At the ML-r²SCAN+D3 level, amorphous Ge24Si9S41Se26 (remark: a learned potential made the glass) shows a predicted gap without tail states of 2.09 eV.
At the ML-hybrid DFT (HSE06) level, amorphous Ga20Sb36S44 (remark: a learned potential made the glass) shows a predicted gap without tail states of 1.75 eV.
At the ML-hybrid DFT (HSE06) level, amorphous Si49Al44Y7 oxynitride with 6% N (remark: a learned potential made the glass) shows a predicted gap with tail states of 5.04 eV.
At the ML-hybrid DFT (HSE06) level, a-Ge17As40Sb7Se11S25 (at.%) (remark: a learned potential made the glass) shows a predicted gap without tail states of 1.91 eV.
At the ML-hybrid DFT (HSE06) level, a-La2O3–Al2O3–SiO2–Ta2O5 (33.6 mol% La2O3, 28.4 mol% Al2O3, 27.6 mol% SiO2, 10.3 mol% Ta2O5) (remark: a learned potential made the glass) shows a predicted gap with tail states of 5.43 eV.
At the ML-hybrid DFT (HSE06) level, amorphous Si39Sc34Al27 oxide (remark: a learned potential made the glass) shows a predicted gap with tail states of 5.54 eV.
At the ML-r²SCAN+D3 level, a-Ga11Sb33Te56 (at.%) (remark: a learned potential made the glass) shows a predicted gap without tail states of 1.04 eV.
At the ML-hybrid DFT (HSE06) level, a-Ca14Si9Te75Se2 (at.%) (remark: a learned potential made the glass) shows a predicted gap without tail states of 1.61 eV.
At the ML-DFT (r2SCAN) level, a-Si0.72Al0.28O0.93N0.62 (remark: a learned potential made the glass) shows a predicted gap with tail states of 3.65 eV.
According to ML-r²SCAN+D3, a-Ga19Ge32Te13Se15S21 (at.%) (remark: a learned potential made the glass) has a predicted gap without tail states of 1.50 eV.
At the ML-hybrid DFT (HSE06) level, a-Ge18Sb18Te10Se54 (at.%) (remark: a learned potential made the glass) shows a predicted gap without tail states of 2.03 eV.
At the ML-hybrid DFT (HSE06) level, a-Si0.51La0.25Al0.24O1.5N0.17 (remark: a learned potential made the glass) shows a predicted gap with tail states of 4.86 eV.
At the ML-DFT (r2SCAN) level, amorphous Al42Si42Sc8Mg8 oxide (remark: a learned potential made the glass) shows a predicted gap with tail states of 4.34 eV.
According to ML-hybrid DFT (HSE06), amorphous S82Al18 oxynitride with 29% N (remark: a learned potential made the glass) has a predicted gap with tail states of 4.23 eV.
At the ML-r²SCAN+D3 level, a-Si15Te23Se62 (at.%) (remark: a learned potential made the glass) shows a predicted gap without tail states of 1.44 eV.
At the ML-DFT (r2SCAN) level, a-Si0.51Sc0.49O1.63N0.09 (remark: a learned potential made the glass) shows a predicted gap with tail states of 3.80 eV.
At the ML-DFT (r2SCAN) level, a-Al2O3–SiO2–TiO2 (46 mol% Al2O3, 42.3 mol% SiO2, 11.7 mol% TiO2) (remark: a learned potential made the glass) shows a predicted gap with tail states of 3.20 eV.
According to ML-DFT (r2SCAN), amorphous Ta oxynitride with 37% N (remark: a learned potential made the glass) has a predicted gap with tail states of 2.44 eV.
According to ML-r²SCAN+D3, a-Ge36Si10Sb7Te47 (at.%) (remark: a learned potential made the glass) has a predicted gap without tail states of 1.03 eV.
At the ML-r²SCAN+D3 level, amorphous As64Te2Se27S7 (remark: a learned potential made the glass) shows a predicted gap without tail states of 1.47 eV.
At the ML-hybrid DFT (HSE06) level, a-SiO2–Sc2O3–TiO2 (79.6 mol% SiO2, 10.5 mol% Sc2O3, 9.9 mol% TiO2) (remark: a learned potential made the glass) shows a predicted gap with tail states of 4.91 eV.
At the ML-DFT (r2SCAN) level, a-Si0.63Sc0.2Ta0.17O1.73N0.17 (remark: a learned potential made the glass) shows a predicted gap with tail states of 3.43 eV.
At the ML-r²SCAN+D3 level, a-Ge20Si29Te21Se30 (at.%) (remark: a learned potential made the glass) shows a predicted gap without tail states of 1.46 eV.
At the ML-hybrid DFT (HSE06) level, a-Sb32Se68 (at.%) (remark: a learned potential made the glass) shows a predicted gap without tail states of 1.43 eV.